At the ML-HSE06 level, NaCuH2 in P-4m2 shows a predicted min. direct gap of 2.80 eV.

According to ML-HSE06, Li3O4Pa in I4/mmm has a predicted min. direct gap of 5.07 eV.

According to ML-HSE06, Al2As4InLu in I-4 has a predicted min. direct gap of 1.93 eV.

According to ML-HSE06+D3, AsFSr2 in P21/c has a predicted min. direct gap of 1.94 eV.

According to ML-HSE06, Cu2Sc2O5 in Pna21 has a predicted min. direct gap of 3.68 eV.

At the ML-HSE06 level, I3Zr in P63/mcm shows a predicted min. direct gap of 0.79 eV.

At the ML-HSE06 level, CdMgTe2 in Pm shows a predicted min. direct gap of 2.21 eV.

According to ML-r2SCAN, F2O6S2YYb in P21/c has a predicted min. direct gap of 0.68 eV.

At the ML-HSE06 level, Bi2Cs2NaTi in Ibam shows a predicted min. direct gap of 1.35 eV.

At the ML-r2SCAN level, Lu2(CN2)3 in P6/mmm shows a predicted min. direct gap of 3.87 eV.

According to ML-r2SCANh, MgN2Ti in R-3m has a predicted min. direct gap of 2.33 eV.

According to ML-r2SCAN+rVV10, K3Na2Cu2AsP2S10 in P21/c has a predicted min. direct gap of 2.00 eV.

According to ML-r2SCAN+U, KCr2CoO6 in Cmcm has a predicted min. direct gap of 1.15 eV.

At the ML-HSE06 level, BaTm2Zr4O12 in P4/nbm (remark: 4f levels left out) shows a predicted min. direct gap of 5.00 eV.

At the ML-r2SCAN+rVV10 level, H7C5NO2F12 in Pnnm shows a predicted min. direct gap of 6.42 eV.

At the ML-r2SCAN+rVV10 level, C12H26N6O8 in P-1 shows a predicted min. direct gap of 4.62 eV.

According to ML-HSE06, Ba2BiO6Y in R-3 has a predicted min. direct gap of 3.98 eV.

At the ML-HSE06 level, ZnHg2Ba2Se5 in I-4m2 shows a predicted min. direct gap of 1.11 eV.

At the ML-HSE06 level, C24H24TlN6O8S2 in P-1 shows a predicted min. direct gap of 2.96 eV.

According to ML-r2SCAN, HfO12P4 in R-3 has a predicted min. direct gap of 6.00 eV.

At the ML-HSE06 level, Cs2GeS4Zn in Fddd shows a predicted min. direct gap of 3.91 eV.

At the ML-HSE06 level, C13H9FBr2O2 in P-1 shows a predicted min. direct gap of 3.85 eV.

At the ML-HSE06 level, Be3CdGe4Sb4As4 in Cc shows a predicted min. direct gap of 0.85 eV.

According to ML-HSE06, CaF18NOP3 in P3 has a predicted min. direct gap of 4.91 eV.

According to ML-HSE06, CaAl2(P2O7)2 in P-1 has a predicted min. direct gap of 7.65 eV.

According to ML-r2SCAN, BeKO4P in R3 has a predicted min. direct gap of 6.17 eV.

According to ML-r2SCAN, CdF6Sn in P-1 has a predicted min. direct gap of 4.56 eV.

At the ML-HSE06 level, C5H11KO8S in P21 shows a predicted min. direct gap of 7.27 eV.

According to ML-r2SCAN+U, CeCoK2O4 in P2/m has a predicted min. direct gap of 1.94 eV.

At the ML-r2SCAN+U level, K6NiO8Si2 in C2/m shows a predicted min. direct gap of 2.91 eV.

According to ML-HSE06, FrRbGa2Te4 in C2/c has a predicted min. direct gap of 2.07 eV.

At the ML-r2SCAN+rVV10 level, I6PdTc in C2/m shows a predicted min. direct gap of 0.76 eV.